Surrogate-model predictions (not calculations).

## orthorhombic Gd2AgSn4 [No. 62]
ML-GGA-PBEsol results
bulk modulus: 69 GPa